Provenance: each value below was estimated by a machine-learned model emulating the named method, and none was calculated or measured. Some random noise has been added.

The value we adopt for the ML-estimated HSE06 defect-pair binding energy of a defect pair in SiGe, ordered as zinc blende (the real alloy is random) with the Y_Ge substitutional defect next to interstitial Ag (remark: all defects neutral) is about 2.6 eV.
The entry for a layer of RuAl(110) on a substrate of rock salt-type VC(001) with Mg impurities at 1.3e15 cm⁻² sandwiched between them (remark: this method has passed no lab check, and failed one on pairs that react) records the ML-estimated r2SCAN+rVV10 work of separation as about 2.8 J/m².
Question: For a film of Al(001) on rock salt-type LiF(001) with 2.8 P atoms per square nanometre at the interface (remark: not checked against measurements), what is the relaxed separation energy per unit area in ML-estimated r2SCAN? Answer: about 0.1 J/m2.
The neutral complex binding energy obtained with ML-estimated HSE06 for the first-neighbour pair formed by a single Li interstitial and a single As atom replacing O in ZrO2 (P21/c) is about 2.22 eV.
Note on the nearest-neighbour pair of a single P atom replacing Zn and one Cr atom in place of a host Zn atom in zinc-blende ZnTe: neutral binding energy (referenced to the two isolated neutral defects, positive if pairing is favoured) with ML-estimated HSE06 is about 0.89 eV.
Turning to the Na_i defect sitting between the Cu3Se2 (relaxed from COD 9009856) film and the Si(001) surface (remark: an idealized interface), the ML-estimated r2SCAN segregation energy per dopant atom amounts to about -2.7 eV.
ML-estimated r2SCAN puts the bulk-to-interface segregation energy for Sc5Sn3 on Si(001) with the F_i defect at the interface (remark: an idealized interface) at -3.12 eV.
